Rough figures, taken from calculations and perturbed at random.

Applied to In_Si at the a-Ti<sub>0.50</sub>Si<sub>0.50</sub>/Si contact (sample 7, plane 2, site 4, neighbours: 1 Ti, 4 Si), approximate r2SCAN (VASP, relaxed, spin orbit: False) gives the shift of the electron barrier as about 0.22 eV.
In approximate r²SCAN, the free energy of segregation to grain boundaries associated with the In impurity in Pt at T = 850 K is -0.22 eV.
Based on approximate HSE, the binding energy (positive if they attract) (B_Ga(0) + Li_Ga(-2) → B_Ga–Li_Ga(-2)) for a Li–B defect pair (Li<sub>Ga</sub>–B<sub>Ga</sub>) in wurtzite gallium nitride is estimated at 0.0 eV.
This section concerns a Se–Au defect pair (Se<sub>Si</sub>–Au<sub>Si</sub>) in diamond cubic silicon, whose binding energy (positive if they attract) (Au_Si(-1) + Se_Si(+1) → Au_Si–Se_Si(0)) in approximate r²SCAN is 1.92 eV.
The table lists the approximate HSE binding energy (positive if they attract) (Si_In(+1) + Si_In(+1) → Si_In–Si_In(+2)) for a Si–Si defect pair (Si<sub>In</sub>–Si<sub>In</sub>) in ZB indium phosphide as -0.32 eV.
What does approximate HSE06 + spin-orbit coupling give for the electron barrier from the first layer into the second of InP/In0.5625Al0.0625Ga0.375As on InP(001)? -0.2 eV.
Question: For SbI<sub>3</sub>/MoSi<sub>2</sub>N<sub>4</sub> bilayer, what is the electron barrier from the lower sheet into the upper in approximate r2SCAN+rVV10 with HSE06 band edges? Answer: about -0.4 eV.
The approximate r²SCAN value of the segregation energy (from the interior of Si0.5Ge0.5) for In in place of Ge or Si at the interface of Si0.5Ge0.5 on Ge(001) (0.78×10¹⁴ per cm²) (remark: the alloy is an ordered stand-in) is -0.11 eV.
Evaluating the transition level above valence band (+1/0) for a N–Cl defect pair (N<sub>O</sub>–Cl<sub>O</sub>) in cubic cuprous oxide (Cu<sub>2</sub>O) (Pn-3m, #224) (remark: Cl_O–N_O can rearrange into a lower defect) with approximate HSE gives 0.4 eV.
The table lists the approximate r2SCAN (Ansatz, relaxing) segregation energy per defect for a Σ17(334) grain boundary in Mo with a vacancy at the tight site as about -3.24 eV.
